{"compound": "Pd", "space_group": "Fm-3m", "system": "dilute Ir solute", "method": "ML-r²SCAN", "E_sol relative to the pure solute element [eV]": 0.46}
{"compound": "bcc Cr", "system": "dilute Cu solute", "method": "ML-r²SCAN", "E_sol relative to the pure solute element [eV]": 0.90}